Neural-network predictions for possibly hypothetical materials.

We ran ML-DFT-r2SCAN on Sr8Ga6Fe4Au9 in I4/mmm, No. 139 and found that its predicted bandgap is 0.00 eV.
When amorphous (In2O3)0.323(Al2O3)0.215(SnO2)0.323(TeO2)0.138 is calculated with ML-r2SCAN+rVV10 (remark: a learned potential made the glass), the elastic modulus is 114 GPa.
When CsPbPO4 in Pnma, No. 62 is calculated with ML-DFT-r2SCAN (remark: without LO-TO splitting), the highest-frequency Γ mode without LO–TO splitting is 1093 cm⁻¹.
When Ta2(NiO4)3 in R-3c, No. 167 is calculated with ML-r2SCAN+rVV10, the B_0 is 120 GPa.